{"formula": "orthorhombic K7Li8Th7VS23", "sg": "Cmcm", "xc": "ML-r²SCAN+rVV10", "conduction-band effective mass [m0]": 9.3}
{"formula": "rhombohedral CdInAsS", "sg": "R3m", "xc": "ML-r²SCAN+rVV10", "conduction-band effective mass [m0]": 0.075}
{"formula": "triclinic C32H30N2O8", "sg": "P1", "xc": "ML-r²SCAN+rVV10", "conduction-band effective mass [m0]": 8.0}
{"formula": "triclinic LiZnAsSe4", "sg": "P-1", "xc": "ML-r²SCAN+rVV10", "conduction-band effective mass [m0]": 0.70}
{"formula": "monoclinic SrBaTeO5", "sg": "C2/c", "xc": "ML-r²SCAN", "conduction-band effective mass [m0]": 0.51}
{"formula": "monoclinic FrNaAg2Br4", "sg": "C2/m", "xc": "ML-r²SCAN+rVV10", "conduction-band effective mass [m0]": 0.35}
{"formula": "orthorhombic CsKMgCl4", "sg": "Pnma", "xc": "ML-r²SCAN", "conduction-band effective mass [m0]": 0.43}
{"formula": "triclinic KH2C5O4", "sg": "P-1", "xc": "ML-r²SCAN", "conduction-band effective mass [m0]": 6.3}
{"formula": "monoclinic Sn2H6C7SO5", "sg": "Pc", "xc": "ML-r²SCAN+rVV10", "conduction-band effective mass [m0]": 3.1}
{"formula": "orthorhombic Cs3PaO4", "sg": "Pmm2", "xc": "ML-r²SCAN", "conduction-band effective mass [m0]": 1.42}
{"formula": "orthorhombic Ba3TeS2", "sg": "Immm", "xc": "ML-r²SCAN+rVV10", "conduction-band effective mass [m0]": 0.42}
{"formula": "orthorhombic Na2MgSiO4", "sg": "Pna21", "xc": "ML-r²SCAN", "conduction-band effective mass [m0]": 0.46}
{"formula": "triclinic BaMg5Al4Pt2O16", "sg": "P-1", "xc": "ML-r²SCAN", "conduction-band effective mass [m0]": 3.4}
{"formula": "orthorhombic LaMg2CrN4", "sg": "Pmn21", "xc": "ML-r²SCAN", "conduction-band effective mass [m0]": 3.1}
{"formula": "monoclinic Cs2Tl2In2SeS4", "sg": "C2/m", "xc": "ML-r²SCAN+rVV10", "conduction-band effective mass [m0]": 0.63}
{"formula": "MgCoS2", "sg": "Pna21", "xc": "ML-r²SCAN, without spin-orbit coupling, over all directions", "conduction-band effective mass [m0]": 5.6}